Values estimated by a neural network for known or invented materials (not simulated directly).

- hexagonal yttrium monotelluride in P-62m, No. 189: ML-r²SCAN ε2^inter(1 eV) 18.8
- Ag2CdSnSe2S2 in Fmm2, at 300 K: ML-r²SCAN frequency below which phonons contribute 90% of κL 108 1/cm